compound  symmetry  method  result
YMnGe2  Cmcm, orthorhombic  ML-DFT (r2SCAN)  electron-phonon resistivity at 300 K 84 micro-ohm cm
ZnV63N64  Fm-3m, cubic  ML-DFT (r2SCAN)  predicted bandgap energy 0.00 eV